# Output of a DFT surrogate for possibly hypothetical materials (not simulated directly)

| Formula | Functional | VBO (film relative to the substrate) [eV] |
|---|---|---|
| R-3m Ba3V2O8(01-12) on I222 Ag2BaSnSe4(010) | ML-r2SCAN+rVV10 with HSE06 band edges | -3.18 |
| P-31m SrSb2O6(10-11) on Fd-3m Ge(111) | ML-r2SCAN+rVV10 with HSE06 band edges | -4.02 |
| cubic ZnS(110)/Lu₂WO₆(101), fit 2 | ML-r2SCAN+rVV10 with HSE06 band edges | 2.11 |
| LaTaO₄(001)/PbTe(100) | ML-r2SCAN+rVV10 with HSE06 band edges | -2.95 |